Machine-learning estimates, not calculations

hexagonal GeO2, complex of N on the O site and a C interstitial; estimated HSE06; binding energy of the pair in charge state +1: 3.75 eV
tetragonal SrTiO3, interstitial As [+5]; ML-predicted HSE06; migration barrier: 1.88 eV
monoclinic Ga2O3, Mg in place of one Ga atom paired with a Ni_i interstitial; estimated HSE06; binding energy in the neutral charge state: 3.2 eV
2H-WS2, Hf on the W sublattice directly beside the O-on-S substitution; ML-HSE06; charge-conserving binding energy for Hf_W(0) + O_S(0) → Hf_W–O_S(0): 0.6 eV
α-Al2O3, Be in place of one Al atom paired with In in place of one Al atom; surrogate HSE06; fixed-charge binding energy (q = -3): -0.38 eV
diamond cubic Si (Fd-3m), single Cl interstitial paired with one Ag atom in place of a host Si atom at nearest-neighbour distance; ML-predicted HSE06; binding energy, neutral complex from neutral partners: 1.56 eV
monoclinic HfO2 (P21/c), extra, interstitial F atom beside a Cu atom at an interstitial site; ML-predicted HSE06; binding energy associated with Cu_i(-1) + F_i(-1) → Cu_i–F_i(-2): 0.22 eV
wurtzite ZnO (P63mc), interstitial Li atom adjacent to interstitial Cu; ML-HSE06; charge-neutral pair binding energy: -0.27 eV
w-AlN, As on the Al site paired with a Be_Al substitution; surrogate HSE06; complex binding energy, As_Al(-2) + Be_Al(-1) → As_Al–Be_Al(-3): -0.65 eV
rutile TiO2 (P42/mnm), nearest-neighbour configuration of Mn substituting for Ti and a single Nb atom replacing Ti; ML-estimated HSE06; binding energy associated with Mn_Ti(+2) + Nb_Ti(+1) → Mn_Ti–Nb_Ti(+3): -0.06 eV
SiC (P63mc), 0 state of Cr on the Si site paired with a Si vacancy, 4H; ML-predicted r2SCAN; energy barrier for diffusion (excluding formation): 5.3 eV
rhombohedral LaAlO3, Ga on La's site next to Ti on La's site; surrogate HSE06 (remark: shallow levels aren't counted); +3/+2 thermodynamic level (from VBM): 0.04 eV
α-quartz SiO2, Si vacancy paired with interstitial Cu; ML-predicted HSE06; binding energy (positive if they attract) (v_Si(-4) + Cu_i(+1) → v_Si–Cu_i(-3)): 5.4 eV
Ge, Fe on interstitial sites in the +2 charge state, diamond-cubic; surrogate r2SCAN; long-range migration barrier: 0.45 eV
zinc-blende GaAs, Li on Ga's site next to Zn on Ga's site; ML-predicted HSE06; E_B (neutral): 0.22 eV
hafnon (HfSiO4), Ge on Si's site next to interstitial H; surrogate HSE06; binding energy (positive if they attract) (Ge_Si(0) + H_i(-1) → Ge_Si–H_i(-1)): 0.61 eV
wurtzite gallium(III) nitride (P63mc, no. 186), vanadium interstitial paired with a molybdenum-on-gallium substitution; ML-estimated DFT-HSE06 (remark: shallow levels aren't counted); (+1/+2) thermodynamic transition level above the valence band edge: 1.84 eV
bixbyite In2O3 (Ia-3), As on the O sublattice and a single Zr atom replacing In on neighbouring sites; ML-HSE06; binding energy (positive if they attract) (Fermi level at the conduction band's bottom): 0.46 eV
bulk 2H-MoS2, nearest-neighbour configuration of C on the S sublattice and one Sb atom in place of a host Mo atom; ML-estimated HSE06 (remark: shallow levels aren't counted); thermodynamic charge transition level (-1/-2) from the valence band: 1.27 eV
rock-salt MgO, complex of rhenium substituting for magnesium and a vacancy on the magnesium site; estimated HSE06; binding energy evaluated at the valence band's top: 0.63 eV
Rh (Fm-3m), vacancy-assisted Pt on Rh sites (with V_Rh), fcc; estimated r2SCAN; migration barrier: 1.9 eV
wurtzite BeO, Te_O substitution beside F at an O site; surrogate HSE06; binding energy in the neutral charge state: 1.04 eV
m-ZrO2, Ti occupying one Zr site in the first coordination shell of In at a site normally held by Zr; estimated HSE06; pair binding energy for a Fermi level at the conduction band's bottom: -0.23 eV
HfZrO4 (Pc), O replacing a Hf atom paired with a Re_Hf substitution, an ordered alloy; estimated HSE06; association energy for O_Hf(-4) + Re_Hf(-1) → O_Hf–Re_Hf(-5): 0.56 eV